the N$_3$Ni/a-SiO$_2$ interface was studied in ML-r2SCAN meta-GGA (remark: a learned potential made the glass; this method failed a lab check), where its Φ$_m$,eff equals 4.04 eV. Within ML-r2SCAN meta-GGA, the crystalline TaWN$_2$/a-ZrO$_2$ interface (remark: a learned potential made the glass; this method failed a lab check) is found to have a Φ$_m$,eff of 4.40 eV. Within ML-r2SCAN+U, Nb$_5$V$_3$NiO$_{18}$ [Pm] is found to have an estimated electronic band gap of 0.90 eV. Within ML-r2SCAN+rVV10, melt-quenched amorphous Zr$_{0.66}$Na$_{0.34}$O$_{1.49}$ (remark: a learned potential made the glass) is found to have a ρ of 4.67 g/cm³. Within ML-HSE06 on a learned potential's paths, O migration by the vacancy mechanism in La2YBiO6 [Cm] (charge: -2, path: the easiest) is found to have a diffusion energy barrier of 0.67 eV. a-Ta$_{0.9}$Be$_{0.1}$O$_{2.35}$ on 4H-SiC was studied in ML-r2SCAN with hybrid band edges (remark: a learned potential made the glass; this method failed a lab check), where its electron barrier height equals 0.35 eV. MgAl$_2$SiP$_4$ [Pmn2$_1$] was studied in ML-HSE06 hybrid DFT, where its high-frequency dielectric constant equals 7.32. Within ML-r2SCAN meta-GGA, MgSrTa$_2$O$_7$ [Immm] is found to have an orientation-averaged linear expansion coefficient α(300 K) of 8.0 ppm/K. The (001) surface of MgGeSb2 [I-42d] was studied in ML-r2SCAN+rVV10, where its specific surface energy equals 0.68 J/m². Within ML-r2SCAN with HSE06's shift, a-Si-Te-Se (22 at.% Te and 19 at.% Se, balance Si) (remark: a learned potential made the glass; this method failed a lab check) is found to have an estimated optical gap E$_{opt}$ from Tauc extrapolation of 1.32 eV. P63/mmc Ti(10-11) on Pnnm CrB4(101) was studied in ML-r2SCAN+rVV10 (remark: this method failed a lab check), where its W$_{sep}$ equals 5.30 J/m². Within ML-r2SCAN meta-GGA, MgAgSeF [P4/nmm] is found to have a low-frequency dielectric constant of 19.5. Within ML-r2SCAN+rVV10, BL GaGeS (remark: this method failed a lab check) is found to have a work of separation W$_{sep}$ of 0.253 J/m². Within ML-r2SCAN+rVV10, ScZn$_6$GeIn$_8$ [P1] is found to have an incompressibility of 61 GPa. Within ML-r2SCAN+rVV10, the (001) surface plane of VOI [P2$_1$/m] is found to have a specific surface energy of 0.13 J/m². melt-quenched amorphous B$_{0.28}$Te$_{0.72}$ was studied in ML-r2SCAN+rVV10 (remark: a learned potential made the glass), where its energy of formation from the elements equals 0.06 eV per atom.